ML-r2SCAN meta-GGA predicts that tetragonal CrMo₃ [P4/mmm] has an elastic constant C12 of 143 GPa. ML-r2SCAN meta-GGA predicts that tetragonal Ti₄IrAl [P4/mmm] has an elastic constant C12 of 90 GPa. ML-r2SCAN meta-GGA gives Y2TiGaAg6Pt [P2] an elastic constant C12 of 82 GPa. ML-r2SCAN meta-GGA gives hexagonal SrCoO₃ [P6₃/m] an elastic constant C12 of 59 GPa.